A fitted model's guesses for real and hypothetical materials (not calculations):

According to ML-r²SCAN, a Lu$_{3}$Pd gate electrode on a-Al$_{2}$O$_{3}$ (remark: a learned potential made the glass; this method failed a lab check) has an effective work function of 3.39 eV.
At the ML-r²SCAN level, a Mg$_{3}$Re gate electrode on a-HfO$_{2}$ (remark: a learned potential made the glass; this method failed a lab check) shows an effective work function of 3.28 eV.